Approximate values: calculated results with some random noise added.

Modelling S_As or S_P at the In0.5Al0.5As/InP(001) interface (1.43×10¹⁴ per cm²) with approximate DFT-r2SCAN, one finds that the E(solute at interface) − E(solute in bulk InP) is 0.01 eV.
In this work, the E(solute at interface) − E(solute in bulk GaN) for As replacing N at the interface between In0.25Ga0.75N and the GaN(0001) substrate (2.85×10¹⁴ per cm²) at the approximate DFT-r2SCAN level is -0.43 eV.
With the approximate DFT-r2SCAN functional, the E(solute at interface) − E(solute in bulk In0.5Ga0.5P) for an interfacial Sc impurity occupying the Al, Ga or In site in the In0.5Al0.5P-on-In0.5Ga0.5P(001) heterostructure (1.55×10¹⁴ per cm²) works out to 0.0 eV.
The table lists the approximate DFT-HSE06 segregation energy from bulk Ge for Bi in place of Ge or Si at the interface of Ge on Si(110) (1.59×10¹⁴ per cm²) as 0.1 eV.
Approximate DFT-r2SCAN segregation energy from bulk Si for the Si/Si0.75Ge0.25(001) heterojunction with F incorporated interstitially at the interface (1.66×10¹⁴ per cm²) (remark: the alloy is an ordered stand-in): 0.05 eV.
Going by approximate DFT-r2SCAN, the E(solute at interface) − E(solute in bulk Al0.25Ga0.75As) for N in place of As at the interface of Al0.25Ga0.75As on GaAs(001) (0.78×10¹⁴ per cm²) should be about 0.05 eV.
The entry for antimony occupying Ge or Si lattice sites at the interface of Si0.5Ge0.5 on (110)-oriented silicon (1.19×10¹⁴ per cm²) (remark: the alloy is an ordered stand-in) records the approximate DFT-r2SCAN E(solute at interface) − E(solute in bulk Si0.5Ge0.5) as about -0.02 eV.
The approximate DFT-r2SCAN value of the E(solute at interface) − E(solute in bulk Si0.5Ge0.5) for interstitial O at the Si0.5Ge0.5/Si(110) interface (0.6×10¹⁴ per cm²) (remark: the alloy is an ordered stand-in) is about -0.01 eV.
Evaluating the segregation energy from bulk Si for gallium occupying Ge or Si lattice sites at the interface of Si0.5Ge0.5 on (001)-oriented silicon (1.69×10¹⁴ per cm²) (remark: the alloy is an ordered stand-in) with approximate DFT-r2SCAN gives about -0.22 eV.
